Estimated by a model fitted to DFT

* GaP (F-43m), interstitial N atom, q = -1, zinc-blende: estimated r2SCAN energy barrier for diffusion (excluding formation) 1.49 eV
* wurtzite GaN (P63mc), Br on the N sublattice paired with Si on the Ga sublattice at nearest-neighbour distance: estimated HSE06 (remark: shallow levels aren't counted) E(+3/+1) − E_VBM 2.22 eV
* bixbyite Y2O3, Y-site Ti with an adjacent Y vacancy in charge state -4: surrogate r2SCAN hopping barrier for long-range diffusion 2.49 eV
* CoSi2 (Fm-3m), He migration by the interstitial mechanism, fluorite-type: ML-estimated r2SCAN migration barrier 0.36 eV
* alpha-Al2O3, nearest-neighbor pair of a Ge atom occupying an Al site and a Be_Al substitution: surrogate HSE06 binding energy (positive if they attract) (Be_Al(+1) + Ge_Al(+1) → Be_Al–Ge_Al(+2)) -0.12 eV
* bixbyite In2O3, O vacancy with one Co atom in an interstitial position as its nearest neighbour: surrogate HSE06 binding energy (positive if they attract) (Fermi level at the conduction band's bottom) 0.37 eV
* wurtzite ZnO (P63mc), In replacing a Zn atom beside Ge at a Zn site: estimated HSE06 (remark: shallow levels aren't counted) transition level below conduction band (+3/+2) 0.64 eV
* α-quartz SiO2, substitutional Li on the Si sublattice beside Ge substituting for Si: ML-predicted HSE06 binding energy (positive if they attract) (Ge_Si(0) + Li_Si(-2) → Ge_Si–Li_Si(-2)) 0.25 eV
* bulk 2H-WS2, Si occupying one S site paired with one Nb atom in place of a host W atom at nearest-neighbour distance: estimated HSE06 pair binding energy for a Fermi level at the valence band's top 0.2 eV
* Ga2O3 (C2/m), interstitially diffusing Lu with charge +3, β-phase: estimated r2SCAN energy barrier for diffusion (excluding formation) 1.29 eV
* SiGe, ordered as zinc blende (the real alloy is random), complex of boron substituting for germanium and magnesium in place of one silicon atom: surrogate HSE06 binding energy for all-neutral constituents 0.47 eV
* silicon, V_Si-Fe_i complex: ML-estimated HSE06 pair binding energy at total charge +1 1.51 eV
* h-BN (P63/mmc), Si on B's site next to W on B's site: ML-HSE06 binding energy associated with Si_B(-1) + W_B(0) → Si_B–W_B(-1) 1.31 eV
* anatase TiO2, nearest-neighbour configuration of one Te atom in place of a host O atom and the Ba-on-Ti substitution: surrogate HSE06 (remark: shallow levels aren't counted) +2/0 ionization level above the VBM 1.91 eV
* 4H-SiC, substitutional F on the Si site adjacent to one N atom in place of a host C atom: ML-HSE06 binding energy (positive if they attract) (F_Si(+1) + N_C(+1) → F_Si–N_C(+2)) 0.75 eV
* monoclinic HfO2 (P21/c), Be on Hf's site next to Sr on Hf's site: ML-predicted HSE06 binding energy of the neutral pair 2.13 eV
* m-ZrO2, molybdenum replacing a zirconium atom next to sodium on the zirconium site: surrogate HSE06 (remark: shallow levels aren't counted) +2/+1 charge-state transition energy above the VBM 0.25 eV
* wurtzite AlN (P63mc), Sb on Al's site next to Si on Al's site: ML-HSE06 energy gain upon Sb_Al(+2) + Si_Al(+1) → Sb_Al–Si_Al(+3) -1.02 eV
* bulk 2H-WSe2, Ge substituting for W and Ca substituting for W on neighbouring sites: estimated HSE06 (remark: shallow levels aren't counted) transition level above valence band (-2/-3) 1.29 eV
* Hf0.5Zr0.5O2 in hafnia's polar orthorhombic form, with Hf and Zr in alternate (001) planes, single C interstitial directly beside one F atom in an interstitial position: ML-estimated HSE06 (remark: shallow levels aren't counted) location of ε(-1/-3) above the valence band edge 3.83 eV
* cubic BAs (F-43m), C on As's site next to Mg on B's site: ML-estimated HSE06 complex binding energy for total charge -1 0.66 eV
* C (Fd-3m), interstitial Cr and an interstitial H atom on neighbouring sites: surrogate HSE06 equilibrium binding energy at the conduction band's bottom 1.59 eV
* zinc-blende ZnS (F-43m), F_S-H_i complex: ML-estimated HSE06 binding energy with pair and constituents neutral 3.1 eV
* β-Si3N4 (P63/m), C at an interstitial site with a single C atom replacing Si as its nearest neighbour: ML-estimated HSE06 binding energy evaluated at the valence band's top 2.79 eV
* zinc-blende GaAs, Re on Ga's site next to Se on As's site: ML-predicted HSE06 binding energy (Fermi level at the valence band's top) -0.49 eV
* rhombohedral LaAlO3 (R-3c), first-neighbour pair formed by the Li_Al substitutional defect and the B-on-La substitution: surrogate HSE06 (remark: shallow levels aren't counted) ε(+3/+2) measured down from the conduction band edge 5.18 eV
* fluorite CaF2, Ga on F's site next to O on F's site: ML-predicted HSE06 (remark: shallow levels aren't counted) location of ε(+5/+4) above the valence band edge 0.83 eV
* α-quartz GeO2 (P3121), K at an interstitial site paired with substitutional Sr on the Ge site at nearest-neighbour distance: ML-estimated HSE06 charge-conserving binding energy for Sr_Ge(-1) + K_i(+1) → Sr_Ge–K_i(0) 1.62 eV
* zinc-blende InP, Te_P substitutional defect with a single Fe interstitial as its nearest neighbour: surrogate HSE06 association energy for Te_P(+1) + Fe_i(0) → Te_P–Fe_i(+1) 0.06 eV